compound & space group & method & result \\
\hline
Cu2YSi3 & P6/mmm, #191 & ML-r2SCAN meta-GGA & Ranganathan–Ostoja-Starzewski anisotropy index 0.36 \\
Ga3In4F13 & C2/c, #15 & ML-r²SCAN+rVV10 & mass density 4.95 g/cm³ \\
GaPdZr & P-62m, #189 & ML-r2SCAN meta-GGA & C33 196 GPa \\
Sn4P2Se & R-3m & ML-r²SCAN+rVV10 & E-modulus 82 GPa \\